Task: estimate the ML-r²SCAN result for Mg3P3Si8 (F-43m).
Answer: formation energy -0.13 eV per atom

Task: estimate the ML-HSE06 with spin–orbit coupling result for MgSe0.625Te0.375/Hg0.375Mg0.625S0.9375Se0.0625 on ZnSe0.3125Te0.6875(110) (remark: this method failed a lab check).
Answer: valence band lineup (MgSe0.625Te0.375 measured from Hg0.375Mg0.625S0.9375Se0.0625) 0.56 eV

Q: What does ML-r2SCAN+rVV10 give for paired Al-on-Te and Te-on-Al antisites in Al2Te5 (Cc) (charge: 0)?
A: The defect formation energy E_form of a closely spaced antisite pair is 2.31 eV.

Task: estimate the ML model of the study of adsorption in HSE06 (starting from r2SCAN's structures) result for the (20-1) surface of Ta5Ag7 (C2/m).
Answer: OH adsorption energy (HSE06) -0.80 eV

Task: estimate the ML-r2SCAN+rVV10 with HSE06 band edges result for TaB(001) [Cmcm] on top of AlSb(110) [F-43m] (remark: this method failed a lab check).
Answer: electron Schottky barrier 0.98 eV

Q: What does ML-r²SCAN give for Zn3VMn4 (P4/nmm)?
A: The plasma frequency is 4.09 eV.

Task: estimate the ML-r2SCAN+rVV10 result for the Ta4Si(131) surface (Cmcm).
Answer: WF 4.24 eV

Task: estimate the ML-r2SCAN+rVV10 result for melt-quenched amorphous P0.61H0.31N0.08 (1.439 g/cm3) (remark: a learned potential made the glass).
Answer: formation energy relative to the pure elements 0.04 eV per atom